Estimates for ideal, clean interfaces

ML-estimated r2SCAN+rVV10 predicts that Ce(001) on PtSi(210) (MnP structure) (remark: this method has passed no lab check, and failed one on pairs that react) has a work of separation of 3.33 J/m².

ML-estimated r2SCAN+rVV10 gives cubic PdCu3 (111) on top of cubic Fe (100) a work of separation of 3.15 J/m².

ML-estimated r2SCAN+rVV10 gives F-43m ScNiSb(110) on F-43m YNiSb(100) a work of separation of 1.8 J/m².

ML-estimated r2SCAN+rVV10 gives trigonal Zr5Te6 (10-10) on top of rhombohedral CrGeTe3 (0001) (remark: this method failed a lab check: work of separation) a work of separation of 0.31 J/m².

ML-estimated r2SCAN+rVV10 predicts that tetragonal TiAl (101) on top of cubic Ba2MgWO6 (110) (remark: this method failed a lab check: work of separation) has a work of separation of 1.7 J/m².

ML-estimated r2SCAN+rVV10 gives tetragonal Ba2Nb5O9 (001) on top of WC-type MoP (0001) a work of separation of 2.36 J/m².

ML-estimated r2SCAN+rVV10 gives the interface between Pb (001) and VSi-terminated V3Si (001) (remark: this method has passed no lab check, and failed one on pairs that react) a work of separation of 2.01 J/m².

ML-estimated r2SCAN+rVV10 predicts that hexagonal Ni3N (11-21) on top of hexagonal WC (10-10) has a work of separation of 4.12 J/m².

ML-estimated r2SCAN+rVV10 gives hexagonal MoTe2 (0001) on top of rhombohedral Ca2Pt3O8 (0001) a work of separation of 0.42 J/m².

ML-estimated r2SCAN+rVV10 gives the interface between W (110) and Ni2Si (101) (remark: this method has passed no lab check, and failed one on pairs that react) a work of separation of 4.84 J/m².

ML-estimated r2SCAN+rVV10 gives hexagonal Ti (0001) on top of cubic HfRu (110) a work of separation of 4.77 J/m².

ML-estimated r2SCAN+rVV10 gives B2 YAg (110) on top of tetragonal Sn (100) a work of separation of 2.04 J/m².

ML-estimated r2SCAN+rVV10 predicts that I4/mmm Pt2Si(112) on P42/mnm TaO2(110) has a work of separation of 1.48 J/m².

ML-estimated r2SCAN+rVV10 gives L21 Co2FeAl (100) on top of fluorite-type PtIn2 (111) a work of separation of 2.32 J/m².

ML-estimated r2SCAN+rVV10 gives cubic TiW (100) [bcc (100)] on top of tetragonal Ba2HfS4 (001) (remark: this method failed a lab check: work of separation) a work of separation of 1.3 J/m².

ML-estimated r2SCAN+rVV10 gives tetragonal Zr3Te (100) on top of cubic LaS (100) a work of separation of 1.76 J/m².